# Predictions of a model fitted to DFT for real and hypothetical materials (not calculations)

## Ba2YTaO6 (Fm-3m)
ML-r2SCAN results
CBM effective mass: 0.7 m₀